Estimates, from a fitted model

compound | ML-estimated effective electron mass [m_e]
strontium nitride = 0.258
Sc₀.₉La₀.₁N = 0.326
CaMo₀.₁₃W₀.₈₇O₄ = 3.85
Sr3Cd2S2O11 = 0.52
Te₂B₉ = 0.50
B₂Cd₃Te₆O₁₈ = 1.21
Nd₂AlP₃ = 0.372
Al6Ag2Hg3Se13 = 0.179